# Estimates from a network trained on simulations for materials that may not exist

tetragonal Pt2RhAl in No. 123 by ML-r2SCAN → incompressibility 245 GPa
rhombohedral NaNdS2 in No. 166 by ML-PBEsol → incompressibility 45 GPa
hexagonal CuFe2Te2S in No. 194 by ML-r2SCAN → incompressibility 51 GPa
Sc6Ni5Pd in Cmmm by ML-r2SCAN → incompressibility 117 GPa